* orthorhombic SrIn₂Te₂Se₂ (Cccm): ML-DFT-HSE06 estimated band gap 2.11 eV
* YMgAlS4 (P2/m): ML-DFT-HSE06 estimated band gap 2.47 eV